ML-HSE06 + SOC gives the junction between Al0.3125Ga0.6875As0.6875P0.3125 and In0.125Al0.875As0.9375P0.0625, coherently strained to (110)-oriented Ge (remark: this method failed a lab check) a CBO (In0.125Al0.875As0.9375P0.0625 − Al0.3125Ga0.6875As0.6875P0.3125) of -0.23 eV.
ML-r²SCAN gives the neutral copper vacancy in orthorhombic CuAg5Se4 (No. 71) (under copper-rich conditions) an energy of formation of 0.79 eV.
ML-r²SCAN+rVV10 gives monoclinic InLaBaSe4 (No. 4) an estimated band-gap energy of 1.97 eV.
ML-r²SCAN predicts that SiZnCaOxNy glass (Si:Zn:Ca = 78:13:9, O:N = 53:47) (remark: a learned potential made the glass) has a static k value of 7.9.